Cr2InRbO8 (space group C2/m, no. 12), chromium-on-indium antisite
functional: ML-r2SCAN with HSE06 band edges
remark: further charges may be stable
transition level above valence band (+1/0): 1.35 eV

WO8P2 (space group C2/m, no. 12), interstitial hydrogen atom
functional: ML-r2SCAN+rVV10 with HSE06 band edges
remark: further charges may be stable
transition level above valence band (+1/0): 2.63 eV